Surrogate-model predictions

ML-r2SCAN+rVV10 run on Pm-3m NdHg(100) on Fm-3m Co2MnSi(211) finished: work of separation = 3.2 J m⁻²